Machine-learning estimates, not calculations

With estimated r²SCAN, we obtain for C migration by the interstitial mechanism in BAs in F-43m (zinc-blende, charge -1) a migration barrier of 1.18 eV.
Calculations on diffusion of interstitial Co in rutile germanium oxide (+2 charge state) with ML-predicted r²SCAN yield a migration barrier of 0.51 eV.
Calculations on diffusion of interstitial Bi in rutile titania (+5 charge state) with ML-estimated r²SCAN yield a migration barrier of 1.84 eV.
Calculations on diffusion of interstitial Co in zinc(II) oxide (+1 charge state) with ML-estimated r²SCAN yield a migration barrier of 0.63 eV.
With ML-estimated r²SCAN, we obtain for Ta-vacancy-assisted migration of Ta-site Zr in rocksalt tantalum monocarbide a migration barrier of 4.93 eV.
With ML-predicted r²SCAN, we obtain for diffusion of interstitial Re in diamond-cubic carbon (+3 charge state) a migration barrier of 2.7 eV.
Calculations on N-vacancy-assisted migration of N-site Cl in zincblende boron nitride (+3 charge state) with ML-estimated r²SCAN yield a migration barrier of 6.75 eV.
Calculations on diffusion of interstitial Zr in fluorite-type calcium difluoride (+4 charge state) with ML-predicted r²SCAN yield a migration barrier of 2.91 eV.